Estimates from a network trained on simulations for known or invented materials:

With ML-r2SCAN meta-GGA, we obtain for Ta5Cr2C5 (I4/mmm) a predicted band gap of 0.00 eV.
Calculations on SiNi2GeSe6 (P-1) with ML-r2SCAN+rVV10 (remark: without LO-TO splitting) yield a highest zone-center phonon frequency of 450 cm-1.
With an ML model of a dielectric-dependent hybrid+SOC, we obtain for β-Al0.75In0.25GaO3/β-Al1.5In0.5O3 on β-Al0.5Ga1.5O3(001) (remark: this method failed a lab check) a hole barrier from the first layer into the second of 0.20 eV.
Calculations on amorphous Si$_{0.58}$Ta$_{0.3}$Ti$_{0.12}$O$_{1.645}$N$_{0.337}$ with an ML model of a learned potential yield a density of 4.04 g/cm³.
With ML-HSE06 hybrid DFT, we obtain for selenium-site bromine in aluminium selenide (R$\bar{3}$c, No. 167) (remark: further charges may be stable) a transition level above valence band (0/-1) of 2.38 eV.
With ML-r2SCAN meta-GGA, we obtain for a dilute Ir solute in Cr (P63/mmc) a heat of solution from its element of -0.44 eV.
With ML-r2SCAN+rVV10, we obtain for amorphous 44.7SiO$_2$-37.6ZrO$_2$-17.6B$_2$O$_3$ (mol%) (remark: a learned potential made the glass) a density of 3.18 g/cm³.
Calculations on the (100) facet of hafnium titanium oxide HfTi$_2$O$_6$ (C2/c, No. 15) (from the bulk band edges) with ML-HSE06 hybrid DFT yield an ionization energy of 8.77 eV.